Estimated by a model fitted to DFT

[surrogate HSE06] fluorite CaF2, lithium replacing a calcium atom beside gallium replacing a calcium atom (remark: shallow levels aren't counted): E(+2/+1) − E_VBM = 0.65 eV
[estimated HSE06] zinc-blende ZnTe, F_i-Fe_i pair (remark: shallow levels aren't counted): thermodynamic charge transition level (0/-1) from the valence band = 1.27 eV
[ML-estimated HSE06] zinc-blende SiGe, nearest-neighbor pair of Sb replacing a Si atom and Pd replacing a Ge atom, an ordered alloy (remark: shallow levels aren't counted): position of the 0/-1 level above the VBM = 0.65 eV
[surrogate HSE06] hexagonal La2O3, Ba on the La site paired with C in place of one O atom (remark: shallow levels aren't counted): (-2/-3) level measured from the valence band maximum = 3.99 eV
[surrogate HSE06] monoclinic HfO2, Lu on Hf's site next to Mg on Hf's site (remark: shallow levels aren't counted): 0/-1 ionization level above the VBM = 0.94 eV
[ML-HSE06] wurtzite AlN, nearest-neighbor pair of substitutional K on the Al sublattice and B on the Al site (remark: shallow levels aren't counted): transition level above valence band (+2/+1) = 0.32 eV
[ML-estimated HSE06] β-Ga2O3, C-on-O substitution immediately neighbouring one Na atom in an interstitial position (remark: shallow levels aren't counted): thermodynamic charge transition level (+3/+1) from the valence band = 1.96 eV
[estimated HSE06] silicon, one Co atom in an interstitial position next to a vacant Si site (remark: shallow levels aren't counted): thermodynamic charge transition level (-1/-2) from the valence band = 1.11 eV